Rough figures, taken from calculations and perturbed at random

We ran approximate HSE06 on interstitial Co in the 0 charge state in garnet Y3Al5O12 (unpaired electrons: 1) and found that its long-range migration barrier (in all three dimensions) is 0.83 eV. When As(i) carrying total charge -1 in orthorhombic YF3 is calculated with approximate r2SCAN, the hopping barrier for long-range diffusion (in all three dimensions) is 1.17 eV. When interstitial Ti in the +1 charge state in Ge (diamond-cubic, unpaired electrons: 3) is calculated with approximate r2SCAN, the migration barrier (in all three dimensions) is 0.9 eV. When Ar atom at an interstitial site in charge state 0 in BAs (space group F-43m) (zinc-blende) is calculated with approximate r2SCAN, the energy barrier for diffusion (excluding formation) (in all three dimensions) is 1.81 eV. We ran approximate HSE06 on the +1 state of As on interstitial sites in CdTe (zinc-blende) and found that its migration enthalpy (in all three dimensions) is 0.53 eV.